Au (111)/K-ended KMgF₃ (001) (cubic perovskite structure) interface by ML-r²SCAN+rVV10 (remark: this method failed a lab check) => work of separation (WoS) 0.35 J/m²
Mg₃Te₂S(112̄0) surface (P3m1, no. 156) by ML-r²SCAN+rVV10 => ionization potential 5.92 eV
Ca₁₄Ti₁₃H₄O₃₈ (Pm, no. 6) by ML-r²SCAN+U => electron effective mass m* 2.55 m0
K3Y2PuS6 (C2/m), Pu migration by the vacancy mechanism, charge: 1, path: the easiest by ML-r²SCAN on a learned potential's paths => diffusion energy barrier 2.29 eV